formula & space group & theory & remark & maximum zone-center phonon frequency (no LO-TO splitting) [cm⁻¹] \\
\hline
Cs3Sb2I9 & P-1 & ML-r2SCAN+rVV10 & without LO-TO splitting & 157 \\
SrBa2B6O12 & R-3c, rhombohedral & ML-r2SCAN & without LO-TO splitting & 1529 \\
MoSnO4 & Pmc21 & ML-PBE0 & without LO-TO splitting & 916 \\
lutetium chromium vanadium oxide LuCrV2O6 & P1, triclinic & ML-r2SCAN+U & without LO-TO splitting & 664 \\
silver copper fluoride AgCu2F8 & P21/c, monoclinic & ML-r2SCAN & without LO-TO splitting & 653 \\
sodium lead sulfide Na2PbS2 & C2/c, monoclinic & ML-r2SCAN & without LO-TO splitting & 262 \\
AsBO4 & I41/amd & ML-r2SCAN & without LO-TO splitting & 1113 \\
Ag4InY3CaSe9 & Pmm2, orthorhombic & ML-r2SCAN+rVV10 & without LO-TO splitting & 237 \\
Nd6Zn3Ni7Mo6S6O50 & P21/c & ML-r2SCAN+U & without LO-TO splitting & 1083 \\
iridium gallium germanide IrGaGe & P4mm, tetragonal & ML-r2SCAN & without LO-TO splitting & 239 \\
K3SbSeO3 & R3c, rhombohedral & ML-r2SCAN+rVV10 & without LO-TO splitting & 702 \\
magnesium zinc cadmium selenide Mg3Zn5Cd2Se10 & P-4m2, tetragonal & ML-HSEsol & without LO-TO splitting & 337 \\